Approximate values from a learned model for real and hypothetical materials (not first-principles results).

When orthorhombic Ca2 Ga1 Ir1 Rh1 (Imm2) is calculated with ML-DFT-r2SCAN, the elastic stiffness constant C33 is 142 GPa.
When tetragonal Hf1 Ir1 P1 Te1 (P4/nmm) is calculated with ML-DFT-r2SCAN, the elastic stiffness constant C33 is 64 GPa.
We ran ML-r2SCAN+U on trigonal As3 Ba1 Fe1 O8 (P3m1) and found that its elastic stiffness constant C33 is 69 GPa.
When Mn6Sn2OGe (P4/mmm) is calculated with ML-DFT-r2SCAN, the elastic stiffness constant C33 is 134 GPa.